orthorhombic KBi(SCP)4 (P21212) was studied in ML-r2SCAN meta-GGA, where its vibrational Helmholtz free energy at 600 K equals -78 meV per atom. Within ML-r2SCAN meta-GGA, tetragonal BaCaSi (P4/nmm) is found to have a vibrational Helmholtz free energy at 600 K of -194 meV per atom. Be2Al2N (P63/mmc) was studied in ML-r2SCAN meta-GGA, where its vibrational Helmholtz free energy at 600 K equals -4 meV per atom. Within ML-r2SCAN meta-GGA, trigonal ordered CaSe0.2Te0.8 (P3m1) is found to have a vibrational Helmholtz free energy at 600 K of -209 meV per atom. monoclinic YBaAsS (P21/c) was studied in ML-r2SCAN meta-GGA, where its vibrational Helmholtz free energy at 600 K equals -182 meV per atom. Within ML-r2SCAN meta-GGA, orthorhombic CaAu2Se4 (Pnma) is found to have a vibrational Helmholtz free energy at 600 K of -199 meV per atom. Within ML-r2SCAN meta-GGA, monoclinic BaVO2(AsO4) (P21/c) is found to have a vibrational Helmholtz free energy at 600 K of -50 meV per atom. Within ML-r2SCAN meta-GGA, Zr6Al23 (Fm-3m) is found to have a vibrational Helmholtz free energy at 600 K of -98 meV per atom. rhombohedral FeC4O4·2H2O (R-3) was studied in ML-r2SCAN+U, where its vibrational Helmholtz free energy at 600 K equals 86 meV per atom. Within ML-r2SCAN meta-GGA, RbBeGa (P63/mmc) is found to have a vibrational Helmholtz free energy at 600 K of -165 meV per atom. Within ML-r2SCAN meta-GGA, tetragonal AcTiAsS2 (I4/mmm) is found to have a vibrational Helmholtz free energy at 600 K of -161 meV per atom. monoclinic Ti2PbF8 (Cm) was studied in ML-r2SCAN meta-GGA, where its vibrational Helmholtz free energy at 600 K equals -106 meV per atom. tetragonal PtGaMnO6 (P42nm) was studied in ML-r2SCAN meta-GGA, where its vibrational Helmholtz free energy at 600 K equals -19 meV per atom. Within ML-r2SCAN meta-GGA, tetragonal LiReO4 (I41/a) is found to have a vibrational Helmholtz free energy at 600 K of -51 meV per atom. orthorhombic MgGeN2 (Pna21) was studied in ML-r2SCAN meta-GGA, where its vibrational Helmholtz free energy at 600 K equals -2 meV per atom. Within ML-r2SCAN meta-GGA, tetragonal MnAlCr5In2Te6N6 (P4/mmm) is found to have a vibrational Helmholtz free energy at 600 K of -115 meV per atom.